ML-r²SCAN predicts that BaIn2Ag2 (Cmmm) has a Young's modulus of elasticity of 48 GPa.

ML-r²SCAN+rVV10 gives Ba3MgCd3HgTe8 (Pnma) (for T = 300 K) a lattice thermal diffusivity αL of 0.36 mm²/s.

ML-r²SCAN predicts that La2O2(SO4) (lanthanum oxysulphate) (C2/c) has a single-crystal elastic constant C12 of 81 GPa.

ML-r²SCAN gives Cu3MgS4 (P-43m) a V/N of 18 Å3/atom.

ML-r²SCAN predicts that Be2LaCr3S8 (R-3m) has a minimum lattice contribution to the thermal conductivity of 1.1 W m⁻¹ K⁻¹.

ML-r²SCAN gives Ca3Pt4In2Ga2 (P-3m1) a single-crystal elastic constant C33 of 88 GPa.

ML-r²SCAN gives Y8Ni2N (C2/m) a product of electrical resistivity ρ and carrier mean free path λ of 32 ×10⁻¹⁶ Ω m².

ML-r²SCAN predicts that ZnGa2Se3Te (P1) (for T = 300 K) has a polycrystalline lattice thermal conductivity (100 nm grain size) of 3.6 W m⁻¹ K⁻¹.

ML-r²SCAN+U+rVV10 and HSE06 gives NbSb3Mo2O12 (P4/ncc) an optical anisotropy Δn of 0.12.

ML-r²SCAN+U gives ZnCoSi2O6 (P-1) a single-crystal elastic constant C44 of 59 GPa.

ML-r²SCAN+rVV10 predicts that La4GeTe2Se (P2/m) has an ε2^inter(5 eV) of 9.

ML-r²SCAN+rVV10 gives the Cu2S(100)/rhombohedral InSe(0001) interface a shortest interatomic distance across the interface of 2.5 Å.